These calculated values have been blurred a little, so none is exact

| Compound | Space group | Case | Functional | Remark | Result |
|---|---|---|---|---|---|
| germanium | - | Si_Ge-O_i pair | approximate HSE06 | - | binding energy with the Fermi level at mid-gap 0.86 eV |
| diamond cubic Si | - | Au on Si's site next to Te on Si's site | approximate HSE06 | - | binding energy (positive if they attract) (Au_Si(-1) + Te_Si(+2) → Au_Si–Te_Si(+1)) 0.95 eV |
| α-quartz SiO2 | - | Ge in place of one Si atom next to an O vacancy | approximate HSE06 | - | neutral complex dissociation energy 1.79 eV |
| 4H-SiC | - | P substituting for C and the Ge_Si substitutional defect side by side | approximate HSE06 | - | charge-conserving binding energy for Ge_Si(0) + P_C(+1) → Ge_Si–P_C(+1) -0.09 eV |
| wurtzite GaN | - | nearest-neighbour pair of one Ge atom in place of a host Ga atom and a single Cd atom replacing Ga | approximate HSE06 | - | binding energy (positive if they attract) (Cd_Ga(0) + Ge_Ga(+1) → Cd_Ga–Ge_Ga(+1)) 0.09 eV |
| HfZrO4 | Pc | Mg on Hf's site next to Sr on Hf's site, an ordered alloy | approximate HSE06 | the host may rearrange around Mg_Hf(0) | binding energy associated with Mg_Hf(0) + Sr_Hf(0) → Mg_Hf–Sr_Hf(0) 0.93 eV |
| wurtzite AlN | - | vacancy left by a missing Al atom immediately neighbouring one Hf atom in place of a host Al atom | approximate HSE06 | v_Al can rearrange into a lower defect | neutral complex dissociation energy 4.74 eV |
| cubic ZnSe | - | substitutional aluminum on the zinc sublattice paired with substitutional chlorine on the selenium sublattice | approximate HSE06 | the host may rearrange around Al_Zn–Cl_Se(0) | binding energy (positive if they attract) (Al_Zn(+1) + Cl_Se(+1) + 2 e⁻ → Al_Zn–Cl_Se(0)) 0.32 eV |
| polar orthorhombic HfO2 | Pca21 | Zr at a site normally held by Hf directly beside the Sc_Hf substitutional defect | approximate HSE06 | - | binding energy of the neutral pair 0.35 eV |